Estimates from a network trained on simulations (not simulated directly):

We ran ML-HSE on N on O's site in Cd2ZnO3 (space group Imm2) (remark: further charges may be stable) and found that its E(+/0) - E_VBM is 0.47 eV. We ran ML-r2SCAN with HSE06 band edges on interstitial hydrogen in Ba2Ge (space group Pnma, no. 62) (remark: further charges may be stable) and found that its E(+/0) - E_VBM is 0.27 eV. We ran ML-r2SCAN with HSE06 band edges on a dysprosium-on-barium substitution in Ba2Mg(BO3)2 (space group R-3m, no. 166) (remark: further charges may be stable; 4f levels left out) and found that its E(+/0) - E_VBM is 4.60 eV. When interstitial H in CdGaON (space group Pca21) is calculated with ML-r2SCAN with HSE06 band edges (remark: further charges may be stable), the E(+/0) - E_VBM is 1.64 eV. We ran ML-HSE on Ga on Ge's site in GeTe (space group R3m) (remark: further charges may be stable) and found that its E(+/0) - E_VBM is 0.13 eV. When the cadmium self-interstitial in SrCd3S4 (space group P-43m, no. 215) is calculated with ML-r2SCAN+rVV10 with HSE06 band edges (remark: further charges may be stable), the E(+/0) - E_VBM is 2.33 eV. We ran ML-HSE on the tantalum self-interstitial in iron orthotantalate (space group I422, no. 97) (remark: further charges may be stable) and found that its E(+/0) - E_VBM is 3.34 eV. When interstitial O in NaSbO(O2) (space group C2/m) is calculated with ML-HSE (remark: further charges may be stable), the E(+/0) - E_VBM is 1.64 eV.